ML estimates for known or invented materials

amorphous Si-Al-Ca-O (cation ratio Si:Al:Ca = 56:26:18) by ML-DFT-r2SCAN (remark: a learned potential made the glass) => static relative permittivity εr 6.3
amorphous Mg-Ga-Sn-Zn-O (cation ratio Mg:Ga:Sn:Zn = 76:13:6:5) by ML-DFT-r2SCAN (remark: a learned potential made the glass) => static relative permittivity εr 11